cubic ZnSe(110)/tetragonal CaO$_{2}$(001) interface by ML-r2SCAN+rVV10 (remark: this method failed a lab check) -> work of separation 0.31 J/m²
Pm-3m ScPt(110) on P21/m V2O5(001) by ML-r2SCAN+rVV10 (remark: this method failed a lab check) -> work of separation 3.28 J/m²
Ca$_{3}$AgHf$_{3}$F$_{20}$ (P6$_{3}$/m, No. 176) by ML-HSE06 hybrid DFT -> predicted band gap 2.41 eV
Fm-3m Ac(111) on Pnma GeSe(100) by ML-r2SCAN+rVV10 with HSE06 band edges (remark: this method failed a lab check) -> electron barrier 0.29 eV
ScCu on Ga2AsSb(001) by ML-r2SCAN meta-GGA -> interface energy -0.88 J/m²
ZnTe/InAs0.25P0.75 on ZnTe(001) by ML-HSE06 + SOC (remark: this method failed a lab check) -> hole barrier from the first layer into the second 0.13 eV
amorphous germanium-arsenic-tellurium-selenium (35 at.% Ge, 16 at.% As, 8 at.% Te and 41 at.% Se) by an ML model of a learned potential -> density 4.59 g/cm³
MgSiAsP (I2$_{1}$2$_{1}$2$_{1}$, No. 24) by ML-r2SCAN+rVV10 -> hole mass 0.49 m_e
CuBe$_{2}$N$_{2}$ (I4/mmm, No. 139), (110)-oriented surface by ML-r2SCAN+rVV10 -> work function 5.31 eV
Pm-3m TbMg(100) on Pnma TlF3(010) by ML-r2SCAN+rVV10 with HSE06 band edges (remark: this method failed a lab check; 4f levels left out) -> electron barrier -0.62 eV
Mg$_{2}$P$_{2}$O$_{7}$ (C2/m, No. 12), substitutional N on the O site (N$_{O}$) by ML-HSE06 hybrid DFT (remark: further charges may be stable) -> transition level above valence band (0/-1) 2.23 eV
amorphous nickel-tantalum-nitrogen (51 at.% Ni, 25 at.% Ta and 24 at.% N) by ML-r2SCAN meta-GGA (remark: a learned potential made the glass) -> formation energy -0.34 eV/atom
K$_{0.5}$Ag$_{0.5}$NbO$_{3}$–BaZr$_{0.25}$Ti$_{0.75}$O$_{3}$ heterointerface, strained to KNbO$_{3}$ (001) by an ML model of a dielectric-dependent hybrid + SOC (remark: this method failed a lab check) -> electron barrier from the first layer into the second 0.39 eV
Ag2 Pb1 S4 Si1 (I222), (0 1 0) surface by ML-r2SCAN meta-GGA -> ionization potential 5.59 eV
half-Heusler ZrRhSb, substitutional S on the Sb site (S$_{Sb}$) by ML-r2SCAN with HSE06 band edges (remark: further charges may be stable) -> transition level above valence band (+1/0) 1.43 eV
amorphous SiO$_{2}$/HfO$_{2}$ stack with an oxide layer whose cations are 75% sodium and 25% samarium by ML-r2SCAN meta-GGA (remark: a learned potential made the glass; this method failed a lab check; the HfO2 is largely crystalline) -> threshold shift -1.364 V
Si$_{0.84375}$Ge$_{0.15625}$–Sn heterointerface, strained to Si$_{0.25}$Ge$_{0.75}$ (110) by ML-HSE06 + SOC (remark: this method failed a lab check) -> hole barrier from the first layer into the second -0.81 eV
Cd$_{3}$Al$_{2}$Se$_{6}$ (R3, No. 146), neutral Se vacancy defect (Vac$_{Se}$), Se-rich growth conditions by ML-r2SCAN meta-GGA -> formation energy 2.48 eV
ThMg$_{4}$Ga$_{6}$Ge$_{3}$N$_{14}$ (Cmm2, No. 35) by ML-r2SCAN meta-GGA (remark: without LO-TO splitting) -> highest zone-center phonon frequency 787 cm⁻¹
ScSi$_{3}$N$_{5}$ (P2$_{1}$2$_{1}$2$_{1}$, No. 19) by ML-HSE06 hybrid DFT -> electronic permittivity 4.65
nitrogen in cobalt at 900 K by ML-r2SCAN meta-GGA -> free energy of segregation to grain boundaries -0.58 eV
BIrTa$_{2}$O$_{8}$ (Cmm2, No. 35), (010)-oriented surface by ML-r2SCAN meta-GGA -> ionization potential 6.19 eV
LiCoPtS$_{4}$ (Imma, No. 74), (011)-oriented surface by an ML model of the study of adsorption in HSE06+D4 (starting from r2SCAN+U's structures) -> adsorption energy of CO by HSE06+D4 -1.50 eV
TiPt$_{8}$/AlP(110) Schottky junction by ML-r2SCAN meta-GGA -> interface energy -0.19 J/m²